Surrogate-model predictions

Calculations on the S-on-N substitution directly beside the F-on-N substitution in wurtzite GaN with ML-predicted HSE06 (remark: shallow levels aren't counted) yield a ε(+3/+1) above the valence band maximum of 1.94 eV. Calculations on Ta in interstitial configuration in the +2 charge state in fluorite CaF2 with ML-r2SCAN yield a migration barrier of 2.38 eV. Calculations on the W_Al-W_Al pair in α-Al2O3 (space group R-3c) with ML-predicted HSE06 yield an energy released by the reaction W_Al(-2) + W_Al(-2) → W_Al–W_Al(-4) of 0.59 eV. With ML-predicted HSE06, we obtain for P replacing a Si atom paired with a Cu interstitial in α-quartz SiO2 (remark: shallow levels aren't counted) a +3/+2 level relative to the VBM of 0.64 eV.